# Machine-learning estimates for possibly hypothetical materials (not first-principles results)

[ML-r²SCAN] film of LaSi₂ on Ge(111): interface energy = -0.14 J m⁻²
[ML-r²SCAN] film of BaTi on Si(111), with Se segregation: interface energy = -1.57 J m⁻²
[ML-r²SCAN] MgLa on GaAs(001): interface energy = -2.28 J m⁻²
[ML-r²SCAN] film of NiSi on AlGaN₂(10-10): interface energy = 1.62 J m⁻²
[ML-r²SCAN] film of Ni₃Si on InAs(110): interface energy = 1.26 J m⁻²
[ML-r²SCAN] film of Zr₃In on Ge(110): interface energy = -0.54 J m⁻²
[ML-r²SCAN] film of TiIr₃ on diamond(111): interface energy = 3.53 J m⁻²
[ML-r²SCAN] film of NbCo₂Ga on c-BN(110): interface energy = 4.23 J m⁻²
[ML-r²SCAN] film of Pt₂Si on 4H-SiC(000-1): interface energy = 1.35 J m⁻²
[ML-r²SCAN] film of TaPt₃ on SiGe(001): interface energy = 0.37 J m⁻²
[ML-r²SCAN] film of Au₃In on Ge(110): interface energy = 0.47 J m⁻²
[ML-r²SCAN] film of YZn₁₂ on Si(111), with Bi segregation: interface energy = 1.01 J m⁻²
[ML-r²SCAN] film of Lu₃Si₅ on α-Ga₂O₃(0001): interface energy = -4.51 J m⁻²
[ML-r²SCAN] film of Pt₂Sn₃ on SiGe(001): interface energy = 0.58 J m⁻²
[ML-r²SCAN] Ba on β-Ga2O3(010): interface energy = -2.40 J m⁻²
[ML-r²SCAN] film of LaTe on Si(001): interface energy = 0.73 J m⁻²